According to ML-r²SCAN, orthorhombic MgScAl2Ga2Ir2 (Pmmm) has a lowest plasmon energy ħω_pl of 17.5 eV. According to ML-r²SCAN, tetragonal Y2GaSi2 (P4/mbm) has a lowest plasmon energy ħω_pl of 15.3 eV. At the ML-r²SCAN level, rhombohedral YPd6Mn12 (R-3m) shows a lowest plasmon energy ħω_pl of 10.8 eV. At the ML-r²SCAN level, monoclinic LaPt2Si3 (C2/m) shows a lowest plasmon energy ħω_pl of 16.4 eV. At the ML-r²SCAN+rVV10 level, tetragonal Sr2Ni3Bi4 (I4/mmm) shows a lowest plasmon energy ħω_pl of 13.2 eV. According to ML-r²SCAN, monoclinic Y2Co10P3 (C2/m) has a lowest plasmon energy ħω_pl of 18.4 eV. According to ML-r²SCAN+rVV10, CeAg3Br8 (R-3m) has a lowest plasmon energy ħω_pl of 2.2 eV. According to ML-r²SCAN, orthorhombic La5Ir6Zn (Immm) has a lowest plasmon energy ħω_pl of 11.8 eV. At the ML-r²SCAN level, hexagonal YAgGe (P-62m) shows a lowest plasmon energy ħω_pl of 14.2 eV. At the ML-r²SCAN level, cubic AgInGa (F-43m) shows a lowest plasmon energy ħω_pl of 11.4 eV. At the ML-r²SCAN level, orthorhombic AuIrIn4 (Pmma) shows a lowest plasmon energy ħω_pl of 12.1 eV. According to ML-r²SCAN, orthorhombic ordered MnIn0.5Al1.5 (Cmmm) has a lowest plasmon energy ħω_pl of 15.8 eV. According to ML-r²SCAN, cubic HfNb3C4 (Pm-3m) has a lowest plasmon energy ħω_pl of 20.8 eV. At the ML-r²SCAN level, LaBi4Ag (F-43m) shows a lowest plasmon energy ħω_pl of 12.3 eV. According to ML-r²SCAN, Nb2CrCo3 (R-3m) has a lowest plasmon energy ħω_pl of 13.3 eV. According to ML-r²SCAN, tetragonal MnFe4AlSi2 (P-4m2) has a lowest plasmon energy ħω_pl of 21.4 eV. According to ML-r²SCAN, orthorhombic TaCo3B4PdW (Immm) has a lowest plasmon energy ħω_pl of 22.6 eV. According to ML-r²SCAN, trigonal Al2GeB5Pt3 (P321) has a lowest plasmon energy ħω_pl of 20.5 eV. At the ML-r²SCAN level, Y2Np2ScVRh18 (Pmmn) shows a lowest plasmon energy ħω_pl of 10.4 eV. According to ML-r²SCAN, tetragonal Sr2CaZn3Cu2Pt (P-421m) has a lowest plasmon energy ħω_pl of 10.3 eV. According to ML-r²SCAN, orthorhombic Na3Zn8Sn3 (Immm) has a lowest plasmon energy ħω_pl of 11.8 eV. At the ML-r²SCAN level, CaNi4V6 (P-6m2) shows a lowest plasmon energy ħω_pl of 12.8 eV. According to ML-r²SCAN, rhombohedral Ca2Cr15Ga2 (R-3m) has a lowest plasmon energy ħω_pl of 14.4 eV. According to ML-r²SCAN, cubic LaPd2Sn (Fm-3m) has a lowest plasmon energy ħω_pl of 12.3 eV.